# Estimates from a network trained on simulations for possibly hypothetical materials (not first-principles results)

Compound	Symmetry	Theory	Formation energy [eV/atom]
tetragonal HgB$_{12}$H$_{12}$	I$\bar{4}$2m, tetragonal	ML-r²SCAN	-0.10